Formula & Space group & Theory & Elastic stiffness C13 [GPa] \\
\hline
GeSeO4 & Pnma & ML-r2SCAN+U & 32 \\
CaPtTi2O6 & #105 & ML-r2SCAN+U & 134 \\
CsNdSe2 & #194 & ML-r2SCAN+rVV10 & 22 \\
SrCu2Si2C & #139 & ML-r2SCAN & 66 \\
NbVO5 & #15 & ML-r2SCAN & 50 \\
Y4InSnO4 & I4/mmm & ML-r2SCAN & 43 \\
HfRhIrSn & #119 & ML-r2SCAN & 163 \\
Y15VS13 & #149 & ML-r2SCAN & 58 \\
KNiGa2 & #65 & ML-r2SCAN & 13 \\
SrNdMgAl2Zn7 & P-3m1 & ML-r2SCAN & 35 \\
TbInSiO5 & #15 & ML-r2SCAN+rVV10 & 97 \\
CaC6 & #191 & ML-r2SCAN & 18 \\
Nb2RuAl3 & P63/mmc & ML-r2SCAN & 117 \\
calcium scandate (CaSc2O4) & #62 & ML-r2SCAN & 89 \\
La2Pd6Zn & #164 & ML-r2SCAN & 91 \\
PdAg5 & #65 & ML-r2SCAN & 101 \\
Gd2AgPd2 & #12 & ML-r2SCAN & 67 \\
Mg2BiF6 & #58 & ML-r2SCAN & 41 \\
HfAg2Pd3 & #123 & ML-r2SCAN & 124 \\
MoGa5 & #150 & ML-r2SCAN & 60 \\
SbNi2 & #194 & ML-r2SCAN & 113 \\
Hg2MgS3 & #156 & ML-r2SCAN & 45 \\
Sr7LaZn4B12 & R3m & ML-r2SCAN & 17 \\
GeTe2Se5 & #85 & ML-r2SCAN+rVV10 and r2SCAN & 11 \\